Approximate values: calculated results with some random noise added.

Note on an interfacial Al_Ge or Al_Si defect in the Ge/Si(001) heterostructure (1.69×10¹⁴ per cm²): segregation energy (from the interior of Ge) with approximate DFT-r2SCAN is about 0.1 eV.
We consider YCu2 in contact with SiGe (001) (remark: this method failed its lab check), for which the approximate r2SCAN with HSE06 band edges hole barrier is 0.9 eV.
Question: For beryllium on the silicon site neighboring aluminum on the silicon site in 4H-SiC, what is the transition level above valence band (-1/-2) in approximate DFT-HSE06? Answer: 1.10 eV.
In approximate DFT-HSE06, the metastable transition level below conduction band (+1/0) associated with silicon on the zirconium site neighboring nitrogen on the oxygen site in monoclinic ZrO2 (P21/c) is 2.37 eV.
For reference, the approximate HSE06+SOC hole barrier from the first layer into the second for the Sn0.125Si0.875–Ge0.75Si0.25 heterointerface, (001) orientation, at the in-plane lattice constant of Si0.25Ge0.75 is -0.4 eV.
For substitutional P on Si site 1 (2 Ge and 2 Si neighbors) in layer 3 of the a-Ti0.50(Si,Ge)0.50/Si0.5Ge0.5 interface (sample 12), the segregation energy from the bulk expected from approximate HSE06+SOC is -0.7 eV.
System: gallium on the aluminum site neighboring fluorine on the oxygen site in theta-Al2O3; functional: approximate PBE0; binding energy (positive if they attract) (F_O(-1) + Ga_Al(0) → F_O–Ga_Al(-1)): 1.57 eV.
The entry for a bilayer with Bi2Te2S on top of SnS2 records the approximate r2SCAN+rVV10 with HSE06 band edges electron barrier from the lower sheet into the upper as -0.14 eV.
What does approximate HSE06+SOC give for the hole barrier from the first layer into the second of the InAs–GaSb heterointerface, (001) orientation, at the in-plane lattice constant of InP0.6875Sb0.3125? about -0.69 eV.
Approximate DFT-r2SCAN predicts the segregation energy per defect for Mo Σ3(111) with substitutional N at the expanded GB site to be -2.2 eV.
Next is indium on the gallium site neighboring carbon on the nitrogen site in wurtzite GaN, where approximate DFT-r2SCAN puts the transition level above valence band (+3/0) at -0.1 eV.
For an interfacial Se_Ge or Se_Si defect in the Ge/Si(110) heterostructure (1.59×10¹⁴ per cm²), we find the approximate DFT-r2SCAN segregation energy (from the interior of Si) to be about -0.09 eV.
